Ni6TbGe4 (space group R-3m), (10-17)-oriented surface by ML-r²SCAN => r²SCAN ΔE_ads(H) -0.6 eV